Estimated by a model fitted to DFT

ML-estimated r²SCAN+rVV10 run on Pd₄S(100)/NaMgF₃(101) stack (remark: this method failed a lab check: work of separation) finished: work of separation = 0.75 J/m²
ML-estimated r²SCAN+rVV10 run on Au(111)/Ag₂ZnSiO₄(010) stack (remark: this method failed a lab check: work of separation) finished: work of separation = 1.29 J/m²